Predictions of a model fitted to DFT for known or invented materials (not first-principles results):

[ML-DFT (r2SCAN)] CoSi₂ contact to 4H-SiC (0001): energy per unit interface area = 1.74 J/m^2
[ML-HSE06 + spin-orbit coupling] Ge–HgₓZn₁₋ₓS (x = 0.125) heterointerface grown on Si(001) (remark: this method failed a lab check): valence band offset Ev(Ge) − Ev(Hg₀.₁₂₅Zn₀.₈₇₅S) = 2.00 eV
[ML-DFT (r2SCAN)] Ga₃NdO₆ [P-1, no. 2]: ε_inf = 3.78
[ML-DFT (r2SCAN)] Pd [Fm-3m], dilute Co solute: enthalpy of solution from the pure element = -0.13 eV
[ML-DFT (r2SCAN)] FeCoAl3 [P4mm], (001) surface: vacuum work function = 3.38 eV
[ML-r2SCAN+rVV10] CuLuSiTe₃ [Cmcm, no. 63]: shear modulus = 19.0 GPa
[ML-DFT (r2SCAN)] Ba₂BiMoO₆ [I4₁/amd, no. 141]: predicted energy band gap = 0.03 eV
[ML-DFT (r2SCAN)] TaMoN contact to BeTe (110): energy per unit interface area = 0.37 J/m^2
[ML-r2SCAN+rVV10] a-IGZO (Ga:In:Zn = 56:29:15) (remark: a learned potential made the glass): elastic modulus (E) = 109 GPa
[ML-r2SCAN with HSE06 band edges] CoGa₃ contact to Si (111), with Se segregated at the interface (remark: this method failed a lab check): Ec − EF at the interface = 0.44 eV
[an ML model of a dielectric-dependent hybrid + spin-orbit coupling] PbSnₓTi₁₋ₓO₃ (x = 0.5)–KTaₓNb₁₋ₓO₃ (x = 0.25) heterointerface grown on YAl₀.₅Lu₀.₅O₃(001) (remark: this method failed a lab check): conduction band offset Ec(KTa₀.₂₅Nb₀.₇₅O₃) − Ec(PbSn₀.₅Ti₀.₅O₃) = -0.87 eV
[ML-r2SCAN+rVV10] Br₄OTe₄Zr [P-1, no. 2]: predicted energy band gap = 0.92 eV
[ML-DFT (r2SCAN)] H₈Li₂Mg₂Mn (001) surface [P2₁2₁2₁, no. 19], from the bulk band edges: ionization potential = 4.06 eV
[ML-DFT (r2SCAN)] Al₄NaW [C2/m, no. 12]: predicted energy band gap = 0.00 eV
[ML-r2SCAN+rVV10] indium thioiodide (10-14) surface [R3m, no. 160]: surface formation energy = 0.26 J/m^2
[ML-DFT (r2SCAN)] crystalline OsTa gate on amorphous Al₂O₃, with 4.5 O/nm² at the interface (remark: a learned potential made the glass): work of separation with slabs frozen at the interface geometry = 2.53 J/m^2
[ML-DFT (r2SCAN)] Nb-Si-Co metallic glass (24 at.% Si and 9 at.% Co, balance Nb) (remark: a learned potential made the glass): volumetric mass density = 7.52 g/cm³
[ML-r2SCAN+rVV10] O₆PdZr₂ (10-2) surface [P2₁/c, no. 14]: ionization potential = 6.71 eV
[ML-DFT (r2SCAN)] Rh₂Si₉ [P2₁/c, no. 14]: plasma frequency = 2.74 eV
[ML-r2SCAN+rVV10] a-B₀.₅₁₉N₀.₄₈₁:H (21 at.% H, 2.895 g/cc) (remark: a learned potential made the glass): ΔE_form = -0.62 eV/atom
[ML-DFT (r2SCAN)] CoS₅ [I4/mcm, no. 140]: shear modulus = 19.4 GPa
[ML-DFT (r2SCAN)] HgLaRh [R3m, no. 160]: shear modulus = 19.1 GPa
[ML-DFT (r2SCAN)] Pd₉ScZr₂ [P4/mmm, no. 123]: heat of formation = -0.88 eV/atom
[ML-DFT (r2SCAN)] Er₂SSb (102) surface [Pmmn, no. 59]: vacuum work function = 3.19 eV